triclinic C₉H₇P₅ [P1̄]; ML-r2SCAN+rVV10; mean electron mass 2.8 m_e
monoclinic RbTl₂PuCl₆ [P2₁/c]; ML-r2SCAN+U+rVV10; mean electron mass 29 m_e
tetragonal K₂MnCl₄·2H₂O [I4̄2m]; ML-r2SCAN+U; mean electron mass 0.45 m_e
Cu3AlGeS5 [Cc]; ML-DFT (r2SCAN); mean electron mass 0.28 m_e
NaLuZn2Te4 [R3m]; ML-HSE06 with spin-orbit coupling where it matters, over all directions; mean electron mass 0.38 m_e
C10H12O4S [P21]; ML-r2SCAN+rVV10; mean electron mass 5.6 m_e
trigonal Ag₉I₃Br₂Cl₄ [P3̄m1]; ML-r2SCAN+rVV10; mean electron mass 0.268 m_e
AgPdAuF6 [P42nm]; ML-DFT (r2SCAN); mean electron mass 1.86 m_e
trigonal RbAgHfF₆ [P3̄1c]; ML-DFT (r2SCAN); mean electron mass 0.68 m_e
monoclinic SrCaTe₆O₁₄ [P2₁/c]; ML-HSE06 with spin-orbit coupling where it matters, over all directions; mean electron mass 1.97 m_e
GdHfNiO4 [P42/mnm]; ML-r2SCAN+rVV10; mean electron mass 2.26 m_e
cubic CaZrAs₂O₆ [P4̄3m]; ML-DFT (r2SCAN); mean electron mass 1.59 m_e